Estimates for ideal, clean interfaces

D8m W₅Si₃(100) on a β-TeO₃(101̄1) substrate; surrogate r2SCAN+rVV10 (remark: this method failed a lab check: work of separation); work of interfacial separation: 4.8 J m-2
anti-ThCr2Si2-type La₂BiO₂(103) on a face-centered cubic Au(110) substrate; surrogate r2SCAN+rVV10; work of interfacial separation: 1.5 J m-2
hexagonal Ta₂GaC(0001) on a body-centered cubic V(111) substrate; surrogate r2SCAN+rVV10; work of interfacial separation: 4.7 J m-2
P6/mmm CoSn(0001) on Pnma GeS(100); surrogate r2SCAN+rVV10 (remark: this method failed a lab check: work of separation); work of interfacial separation: 1.7 J m-2